Neural-network predictions for materials that may not exist.

Within ML-r²SCAN with HSE06's shift, a-Sn23.3Zr9.1Zn1.4O66.2 (remark: a learned potential made the glass; this method failed a lab check) is found to have an estimated optical band gap E_g from the Tauc plot of 3.11 eV.

amorphous Pb39Se36Y25 oxide was studied in ML-r²SCAN with HSE06's shift (remark: a learned potential made the glass; this method failed a lab check), where its estimated optical band gap E_g from the Tauc plot equals 3.90 eV.

Within ML-r²SCAN with HSE06's shift, a-Si22.1Al14.1O60.6N3.2 (remark: a learned potential made the glass; this method failed a lab check) is found to have an estimated optical band gap E_g from the Tauc plot of 6.24 eV.

Within ML-r²SCAN with HSE06's shift, amorphous strontium-arsenic-tellurium-selenium (12 at.% Sr, 14 at.% As, 31 at.% Te and 43 at.% Se) (remark: a learned potential made the glass; this method failed a lab check) is found to have an estimated optical band gap E_g from the Tauc plot of 1.12 eV.

amorphous Ni86Y14 oxide was studied in ML-r²SCAN with HSE06's shift (remark: a learned potential made the glass; this method failed a lab check), where its estimated optical band gap E_g from the Tauc plot equals 3.94 eV.

amorphous As29Al12Se59 was studied in ML-r²SCAN with HSE06's shift (remark: a learned potential made the glass; this method failed a lab check), where its estimated optical band gap E_g from the Tauc plot equals 1.65 eV.

amorphous gallium-aluminum-tellurium (8 at.% Ga, 2 at.% Al and 90 at.% Te) was studied in ML-r²SCAN with HSE06's shift (remark: a learned potential made the glass; this method failed a lab check), where its estimated optical band gap E_g from the Tauc plot equals 0.56 eV.

Within ML-r²SCAN with HSE06's shift, amorphous Al79Zr11Hf6Y4 oxynitride with 24% N (remark: a learned potential made the glass; this method failed a lab check) is found to have an estimated optical band gap E_g from the Tauc plot of 4.36 eV.